Estimated by a model fitted to DFT

Within surrogate r²SCAN+rVV10, Pnnm PtGe₂(101) deposited on F4̄3m CuI(110) (remark: this method failed a lab check: work of separation) is found to have a work of separation of 0.72 J/m². C2/m Ni3Sn4(001) on Fm-3m Al(111) was studied in surrogate r²SCAN+rVV10, where its work of separation equals 1.92 J/m². Pnma Ni₂Ge(100) deposited on P4/mmm NbRu(101) was studied in surrogate r²SCAN+rVV10, where its work of separation equals 3.69 J/m². C2/c CaGa4O7(100) on P42/mnm MgF2(101) was studied in surrogate r²SCAN+rVV10, where its work of separation equals 1.44 J/m². Within surrogate r²SCAN+rVV10, Fm3̄m Co₂FeAl(110) deposited on I4/mmm Bi₂O₂Se(112) (remark: this method failed a lab check: work of separation) is found to have a work of separation of 1.4 J/m². Ce(001) deposited on ZnWO₄(010) (wolframite type) was studied in surrogate r²SCAN+rVV10 (remark: this method failed a lab check: a work of adhesion's change between two substrates), where its work of separation equals 2.37 J/m². Cu₃Au(111) deposited on BeO(101̄0) (wurtzite type) was studied in surrogate r²SCAN+rVV10 (remark: this method failed a lab check: a work of adhesion's change between two substrates), where its work of separation equals 0.64 J/m². Within surrogate r²SCAN+rVV10, Cmcm InBr(110) deposited on Fm3̄m Mg₂Ge(110) is found to have a work of separation of 1.06 J/m².